Surrogate-model predictions

β-Ga2O3, Ti_Ga-H_i complex / ML-HSE06 (remark: shallow levels aren't counted) / +2/+1 charge-state transition energy above the VBM 3.12 eV
zinc-blende InP in F-43m, one Ta atom in place of a host In atom and the B-on-In substitution side by side / ML-HSE06 (remark: shallow levels aren't counted) / transition level for +1/0 relative to the VBM 1.18 eV
β-Si3N4, Mg_Si-Sn_Si complex / ML-estimated HSE06 / binding energy evaluated at the conduction band's bottom -1.43 eV
ferroelectric orthorhombic HfO2, Mg on Hf's site next to interstitial O / estimated HSE06 / reaction energy gain for Mg_Hf(-2) + O_i(-2) → Mg_Hf–O_i(-4) -0.19 eV
Si2N2O in Cmc21, one K atom in an interstitial position adjacent to one N atom in place of a host O atom / estimated HSE06 / binding energy (positive if they attract) (between neutral defects) 5.02 eV
α-quartz SiO2, 1NN complex of a single P atom replacing Si with Re on the Si sublattice / ML-HSE06 / binding energy (positive if they attract) (P_Si(+1) + Re_Si(+1) → P_Si–Re_Si(+2)) -0.67 eV
wurtzite GaN in P63mc, oxygen at a nitrogen site next to an extra, interstitial gallium atom / ML-HSE06 / complex binding energy, O_N(+1) + Ga_i(+1) → O_N–Ga_i(+2) -0.3 eV
HfZrO4 in Pc, complex of the oxygen vacancy and an extra, interstitial chromium atom, an ordered alloy / estimated HSE06 (remark: shallow levels aren't counted) / ε(+1/0) − E_V 3.97 eV